Estimated by a model fitted to DFT

formula; space group; case; theory; remark; result
monoclinic ZrO2; P21/c; Ba on Zr's site next to Hf on Zr's site; ML-estimated HSE06; shallow levels aren't counted; CBM-referenced depth of ε(+2/+1) 4.93 eV
α-Al2O3; -; Be substituting for Al paired with substitutional Se on the O sublattice; ML-estimated HSE06; shallow levels aren't counted; ε(+4/+3) measured down from the conduction band edge 7.85 eV